# Learned estimates of DFT results for possibly hypothetical materials

Q: What does ML-DFT-r2SCAN give for Zn3Co3Si6Ag8Pd4 (space group P-1)?
A: The imaginary part of the interband dielectric function at 0.5 eV is 64.

Task: estimate the ML-DFT-r2SCAN result for ordered Y2Ge0.25Sn0.75Se (space group R-3m).
Answer: imaginary part of the interband dielectric function at 0.5 eV 20

Task: estimate the ML-DFT-r2SCAN result for NaCdRu2W (space group P2/c).
Answer: imaginary part of the interband dielectric function at 0.5 eV 24

Task: estimate the ML-DFT-r2SCAN result for CaCu5Rh6 (space group P2/m).
Answer: imaginary part of the interband dielectric function at 0.5 eV 123

Task: estimate the ML-DFT-r2SCAN result for Ta5Nb6B2Mo4Pt (space group P-3m1).
Answer: imaginary part of the interband dielectric function at 0.5 eV 103

Task: estimate the ML-DFT-r2SCAN result for Ca2Rh5AlB2 (space group P4/mbm).
Answer: imaginary part of the interband dielectric function at 0.5 eV 55

Q: What does ML-DFT-r2SCAN give for La2SrHfP4 (space group P2/m)?
A: The imaginary part of the interband dielectric function at 0.5 eV is 5.

Task: estimate the ML-DFT-r2SCAN result for Sc2ZnAu (space group Pmc21).
Answer: imaginary part of the interband dielectric function at 0.5 eV 60